| Crystal | Method | Remark | Electron barrier [eV] |
|---|---|---|---|
| Pt(110) [Fm3̄m]/MgB₇(010) [Imma] Schottky contact | ML-r2SCAN+rVV10 with HSE06 band edges | this method failed a lab check | 1.34 |